Surrogate-model predictions for possibly hypothetical materials

We ran ML-r2SCAN+rVV10 on osmium(0001) in contact with berlinite-type aluminum phosphate (10−12) (remark: this method failed a lab check) and found that its interfacial work of separation is 1.0 J/m^2. We ran ML-r2SCAN+rVV10 on rhenium(0001) in contact with molybdite-type molybdenum trioxide (100) (remark: this method failed a lab check) and found that its interfacial work of separation is 1.5 J/m^2. When molybdenum(110) in contact with fluorite-type thorium dioxide (111) is calculated with ML-r2SCAN+rVV10 (remark: this method failed a lab check), the interfacial work of separation is 1.5 J/m^2. When palladium(111) in contact with CrB-type tantalum monoboride (111) is calculated with ML-r2SCAN+rVV10 (remark: this method failed a lab check), the interfacial work of separation is 4.7 J/m^2. We ran ML-r2SCAN+rVV10 on nickel(001) in contact with rutile-type tin dioxide (100) (remark: this method failed a lab check) and found that its interfacial work of separation is 2.2 J/m^2. We ran ML-r2SCAN+rVV10 on gallium(010) in contact with fluorite-type ceria(110) (remark: this method failed a lab check) and found that its interfacial work of separation is 1.5 J/m^2. When gold(111) in contact with rutile-type magnesium fluoride (101) is calculated with ML-r2SCAN+rVV10 (remark: this method failed a lab check), the interfacial work of separation is 0.4 J/m^2. We ran ML-r2SCAN+rVV10 on nickel(111) in contact with tungsten carbide-type molybdenum monocarbide (10−10) (remark: this method failed a lab check) and found that its interfacial work of separation is 4.9 J/m^2. When CuPd(110) in contact with K2NiF4-type strontium orthotitanate (001) is calculated with ML-r2SCAN+rVV10 (remark: this method failed a lab check), the interfacial work of separation is 1.1 J/m^2. When gallium(010) in contact with lithium niobate-type lithium tantalate (11−20) is calculated with ML-r2SCAN+rVV10 (remark: this method failed a lab check), the interfacial work of separation is 0.9 J/m^2. We ran ML-r2SCAN+rVV10 on cobalt(0001) in contact with orthorhombic perovskite-type strontium hafnate (001) (remark: this method failed a lab check) and found that its interfacial work of separation is 1.5 J/m^2. We ran ML-r2SCAN+rVV10 on indium(101) in contact with rutile-type tin dioxide (100) (remark: this method failed a lab check) and found that its interfacial work of separation is 0.9 J/m^2. When Cu3Au(111) on Pd2Si(11−21) (Fe2P structure) is calculated with ML-r2SCAN+rVV10 (remark: this method failed a lab check), the interfacial work of separation is 2.8 J/m^2. We ran ML-r2SCAN+rVV10 on Sn(100) on Ti-ended Ti2AlN(0001) (211 MAX structure) (remark: this method failed a lab check) and found that its interfacial work of separation is 3.4 J/m^2. We ran ML-r2SCAN+rVV10 on cobalt(0001) in contact with niobium monoxide-type niobium monoxide (110) (remark: this method failed a lab check) and found that its interfacial work of separation is 3.2 J/m^2. When CuAu(101) on BeAl2O4(101) (olivine structure) is calculated with ML-r2SCAN+rVV10 (remark: this method failed a lab check), the interfacial work of separation is 1.0 J/m^2.